ML estimates for real and hypothetical materials:

ML-r²SCAN run on Ba4CoTaO8 (space group Cm) finished: modulus of elasticity in shear = 45 GPa
an ML model of a dielectric-dependent hybrid + SOC run on Pb0.5Sr0.5HfO3/Pb0.5Ca0.5ZrO3 interface, coherently strained to (001)-oriented BaHf0.75Ge0.25O3 (remark: this method failed a lab check) finished: valence band offset (first layer relative to the second layer) = -0.2 eV
ML-r2SCAN+rVV10 run on CsAs2Se4 (space group P-1), (103) surface finished: specific surface energy = 0.3 J/m^2
ML-r2SCAN+rVV10 run on Al2Cu2Se3S (space group #5) finished: compression modulus = 79 GPa